Estimates, from a fitted model

Columns: ML-estimated mean atomic volume [Å³ per atom]; ML-estimated Debye temperature [K]; ML-estimated melting point [kelvin]; ML-estimated enthalpy of formation [eV/atom]; ML-estimated indentation hardness [GPa]
NiBP2H4NO8: 9.52 535 927 -1.76 4.70
Mo9S11: 19.45 259 1385 -0.71 3.78
Pb5Se2I6: 36.4 117 793 -0.57 0.469
CaAgAs0.9P0.1: 21.2 279 1536 -0.81 2.73
KZn4(BiO3)3 [P2/c]: 15.61 266 1190 -1.49 3.71
BaCo4Te4Cl2O12 [C2/c]: 16.25 281 1194 -1.43 3.54
NiCuAs2O7: 11.89 398 1335 -1.32 5.8
Na8C8O5: 14.21 378 888 -0.85 2.01
Ba4SiSb4 [P-43n]: 38.5 177 1409 -0.99 2.24
Ag2SeNCl2O5F5: 15.70 166 381 -0.77 0.80
SMnBi2: 26.0 137 920 -0.37 0.92
LiAg2.96Se0.04: 16.47 230 1045 -0.14 1.53
Co12Li2Sb7: 14.94 335 1332 -0.19 6.5
PtSb2S4: 22.7 194 943 -0.36 1.19
Er7C2Br12N: 27.3 167 1179 -1.89 2.24
CoAs2S2: 17.42 388 1135 -0.40 5.4
GdTlSe [P-62m]: 26.5 171 1546 -1.27 1.74
H11C8S3Br2N5: 12.56 228 449 0.05 1.09
Ba6Tb2Ti4O17: 15.23 413 2094 -3.48 7.2
Cs2SnH2Br4O: 29.0 115 599 -1.35 0.77
ZnNb2H2Se7: 22.5 197 898 -0.63 2.53
Lu4Fe2O9: 12.82 411 2163 -3.15 9.6
CsC8Br3N6: 20.7 151 400 0.32 1.55
Na6Ca9Ga4P12: 23.0 360 1368 -0.96 4.29